Task: estimate the ML-DFT (r2SCAN) result for the (011) surface of AcPd2Pb (space group Pmma).
Answer: work function 3.38 eV

Task: estimate the ML-DFT (r2SCAN) result for Mg2GeSiP4 (space group I-4).
Answer: hole mass 0.60 m_e

Q: What does ML-hybrid DFT (HSE06) give for F on O's site in C14H9BrO3S (space group P21) (remark: further charges may be stable)?
A: The transition level above valence band (+1/0) is 0.88 eV.

Task: estimate the ML-r²SCAN+rVV10 result for SbTe2 in bilayer form (remark: this method failed a lab check).
Answer: work of separation 0.362 J/m²

Task: estimate the ML-r²SCAN+rVV10 result for rhombohedral KNpTe2 (space group R-3m).
Answer: estimated band gap 0.87 eV

Task: estimate the ML-DFT (r2SCAN) result for rhombohedral SrPdAgZn (space group R3m).
Answer: shear modulus 21.9 GPa

Q: What does ML-DFT (r2SCAN) give for monoclinic Lu2Sc7Bi7Br12Cl12 (space group Pm)?
A: The formation energy is -1.81 eV per atom.

Q: What does ML-r²SCAN+rVV10 give for cubic In8As7P (space group F-43m) (remark: without LO-TO splitting)?
A: The highest zone-center phonon frequency is 283 cm⁻¹.

Task: estimate the ML-r²SCAN with hybrid band edges result for the a-N0.8Ta0.2O1.7/InGaAs2 interface (remark: a learned potential made the glass; this method failed a lab check).
Answer: electron barrier 2.36 eV

Q: What does ML-DFT (r2SCAN) give for C10H12CdN4O4 (space group P-1)?
A: The electronic permittivity by r2SCAN is 2.74.

Task: estimate the ML model of a learned potential result for non-crystalline Te41S36Si10Se7Ga6.
Answer: density 4.04 g/cm³

Task: estimate the ML-r²SCAN+rVV10 result for orthorhombic La3AlS6 (space group Cmc21).
Answer: mean lattice thermal conductivity with one isotope of each element at 300 K by the Boltzmann equation in r2SCAN 2.93 W/(m K)

Task: estimate the ML-DFT (r2SCAN) result for orthorhombic SrRu2Ge3 (space group Cmcm).
Answer: plasma frequency 3.03 eV

Q: What does an ML model of a dielectric-dependent hybrid + SOC give for the junction between PbZrxSn1−xO3 (x = 0.25) and SrZrxSn1−xO3 (x = 0.25), (001) orientation, at the in-plane lattice constant of LaScO3 (remark: this method failed a lab check)?
A: The hole barrier from the first layer into the second is 1.13 eV.

Q: What does ML-r²SCAN+rVV10 give for non-crystalline Al15.2Hf11.4Si11.4O49.7N12.4 (remark: a learned potential made the glass)?
A: The formation energy is -2.86 eV/atom.

Task: estimate the ML-r²SCAN+rVV10 result for tetragonal NaVBi7Pd35Se9 (space group P-42m) (remark: without LO-TO splitting).
Answer: highest zone-center phonon frequency 239 cm⁻¹

Task: estimate the ML-DFT (r2SCAN) result for a largely disordered TiZr gate electrode on a-HfO2 (remark: a learned potential made the glass; this method failed a lab check).
Answer: effective work function 3.58 eV

Q: What does ML-r²SCAN with HSE06's shift give for non-crystalline Ga0.88Y0.12O1.35N0.1 (remark: a learned potential made the glass; this method failed a lab check)?
A: The estimated Tauc gap is 3.48 eV.

Q: What does ML-DFT (r2SCAN) give for orthorhombic Si3O (space group Pmm2)?
A: The resistivity at 300 K is 33.5 μΩ cm.

Q: What does ML-hybrid DFT (HSE06) give for cubic Sr3PBr3 (space group Pm-3m)?
A: The estimated band gap is 2.30 eV.

Task: estimate the ML-DFT (r2SCAN) result for a neutral V(Ba) center in orthorhombic Ba4AlTaO8 (space group Cmmm) (Ba-rich growth conditions).
Answer: formation energy 8.00 eV

Task: estimate the ML-r²SCAN+rVV10 with HSE06 band edges result for an Al(Si) center in tetragonal Cd2SnSiAs4 (space group I-4) (remark: further charges may be stable).
Answer: transition level above valence band (0/-1) 0.01 eV

Task: estimate the ML-DFT (r2SCAN) result for rhombohedral Th9Ta14C3 (space group R-3).
Answer: bulk modulus 118 GPa

Q: What does ML-HSE06+D3 give for tetragonal Zn4TeO2S (space group I-42m)?
A: The estimated band gap is 1.49 eV.

Q: What does ML-hybrid DFT (HSE06) give for rhombohedral Ag3Au5S4 (space group R-3m)?
A: The electronic permittivity is 7.22.

Task: estimate the ML-r²SCAN+rVV10 result for non-crystalline ZrO2-HfO2-La2O3 (molar ratio 59.9:27.1:13) (remark: a learned potential made the glass).
Answer: formation energy -3.72 eV/atom

Q: What does ML-hybrid DFT (HSE06) give for a neutral V(O) center in Hg2Nb2O7 pyrochlore (O-rich growth conditions)?
A: The formation energy is 1.34 eV.

Task: estimate the ML model of an optimally tuned hybrid with spin-orbit coupling result for tetragonal Cs4MgTiCu2WS9 (space group I-42m).
Answer: estimated band gap 3.21 eV

Q: What does ML-r²SCAN with HSE06 band edges give for Mn3Si on top of Ge(110) (remark: this method failed a lab check)?
A: The electron barrier is 0.46 eV.

Task: estimate the ML-r²SCAN+rVV10 with HSE06 band edges result for I4/mcm CoSn2(110) on P6/mmm Li3N(10-10) (remark: this method failed a lab check).
Answer: electron barrier 0.65 eV

Task: estimate the ML-r²SCAN+rVV10 result for the (10-11) surface of trigonal Ra2H3I (space group P-3m1).
Answer: ionization potential 4.40 eV

Task: estimate the ML-DFT (r2SCAN) result for the (001) surface of Y14Zn13Si21Rh (space group P4/mmm).
Answer: surface energy 1.15 J/m²